ML-r2SCAN+rVV10 predicts that amorphous Ni61Ca26Si13 oxide (remark: a learned potential made the glass) has a density of 4.21 g/cm³.
ML-r2SCAN+rVV10 predicts that a-In0.67Sn0.17P0.09Ga0.07Ox (remark: a learned potential made the glass) has a density of 6.34 g/cm³.
ML-r2SCAN+rVV10 gives a-Nb0.4Zn0.28Si0.19In0.13Ox (remark: a learned potential made the glass) a density of 4.65 g/cm³.
ML-DFT (r2SCAN) gives a-Mo–Si (36 at.% Mo and 64 at.% Si) (remark: a learned potential made the glass) a density of 6.18 g/cm³.
ML-r2SCAN+rVV10 predicts that amorphous Mg61Ge23In10Co6 oxide (remark: a learned potential made the glass) has a density of 4.12 g/cm³.
ML-r2SCAN+rVV10 predicts that amorphous hafnium germanium oxide (Ge/(Hf+Ge) = 0.27) (remark: a learned potential made the glass) has a density of 8.03 g/cm³.
ML-r2SCAN+rVV10 predicts that amorphous Zn29Te28W23Sn20 oxide (remark: a learned potential made the glass) has a density of 6.02 g/cm³.
ML-r2SCAN+rVV10 predicts that amorphous Sb44Zn34Zr22 oxide (remark: a learned potential made the glass) has a density of 5.81 g/cm³.